Estimated by a model fitted to DFT

Pnnm RuSb2(010) on Imma SiB3(100); ML-estimated r2SCAN+rVV10; work of separation: 2.7 J/m²
P6/mmm Li3N(11-20) on P3m1 CuScS2(11-20); ML-estimated r2SCAN+rVV10; work of separation: 1.9 J/m²
Fm3̄m RbI(100)/R3m KBrO₃(112̄0) interface; ML-estimated r2SCAN+rVV10; work of separation: 0.2 J/m²
Im-3m Mo(100) on P6/mmm LaCu2(10-11); ML-estimated r2SCAN+rVV10; work of separation: 3.1 J/m²
P6/mmm LaZn5(10-10) on P4/nmm CaHCl(001); ML-estimated r2SCAN+rVV10 (remark: this method failed a lab check: work of separation); work of separation: 0.4 J/m²
Pnma IrGe(001)/Pbcn CaNb₂O₆(100) interface; ML-estimated r2SCAN+rVV10 (remark: this method failed a lab check: work of separation); work of separation: 1.1 J/m²
Fm3̄m HfN(100)/P4₁2₁2 SiO₂(001) interface; ML-estimated r2SCAN+rVV10 (remark: this method failed a lab check: work of separation); work of separation: 2.2 J/m²
Fm3̄m TiC(100)/P4₂/mnm IrO₂(110) interface; ML-estimated r2SCAN+rVV10; work of separation: 3.2 J/m²
I4/mcm Ni2B(110) on P63/mmc Be(0001); ML-estimated r2SCAN+rVV10; work of separation: 4.4 J/m²
P4/mmm TiAlN₂(001) [rock salt (100)]/Fd3̄m ZnGa₂O₄(100) interface; ML-estimated r2SCAN+rVV10 (remark: this method failed a lab check: work of separation); work of separation: 3.2 J/m²
P4/mmm Sr₂Nb₅O₉(001)/Fm3̄m KF(100) interface; ML-estimated r2SCAN+rVV10 (remark: this method failed a lab check: work of separation); work of separation: 0.8 J/m²
Fd3̄m Ge(111)/P6₃/mmc Al₅C₃N(0001) interface; ML-estimated r2SCAN+rVV10; work of separation: 0.9 J/m²
P4/nmm WO₃(001)/P4₂/nmc HfO₂(100) interface; ML-estimated r2SCAN+rVV10; work of separation: 0.6 J/m²
Pnnm Ti₂Se(010)/P6₃mc CdBr₂(0001) [4H polytype] interface; ML-estimated r2SCAN+rVV10 (remark: this method failed a lab check: work of separation); work of separation: 0.9 J/m²
Sr(001) on GeO2(0001) (quartz structure); ML-estimated r2SCAN+rVV10 (remark: this method failed a lab check: a work of adhesion's change between two substrates); work of separation: 2.3 J/m²
Pm3̄m CsAu(100)/P6₃/mmc AgCoO₂(101̄0) interface; ML-estimated r2SCAN+rVV10; work of separation: 0.8 J/m²
P4/mmm TiAl(101)/Pnma ZrPtGe(101) interface; ML-estimated r2SCAN+rVV10; work of separation: 3.4 J/m²
Fm3̄m Pb(111)/I4/mmm Ba₂ZnN₂(101) interface; ML-estimated r2SCAN+rVV10 (remark: this method failed a lab check: work of separation); work of separation: 0.8 J/m²
P-4m2 InGaP2(001) [zincblende (100)] on I-4 ZnIn2Se4(100); ML-estimated r2SCAN+rVV10; work of separation: 0.8 J/m²
P63/mmc Co(10-10) on C2/m CuAl(10-1); ML-estimated r2SCAN+rVV10; work of separation: 3.9 J/m²
P6₃/mmc NbSe₂(0001)/F4̄3m HoNiSb(110) interface; ML-estimated r2SCAN+rVV10 (remark: this method failed a lab check: work of separation); work of separation: 1.4 J/m²
Fd3̄m ZrW₂(111)/F4̄3m CdTe(110) interface; ML-estimated r2SCAN+rVV10 (remark: this method failed a lab check: work of separation); work of separation: 2.1 J/m²
Im-3m Ra(100) on P63/mmc Ti(10-10); ML-estimated r2SCAN+rVV10; work of separation: 1.4 J/m²
Fm3̄m HoTe(100)/P6₃/mmc Dy(0001) interface; ML-estimated r2SCAN+rVV10; work of separation: 1.5 J/m²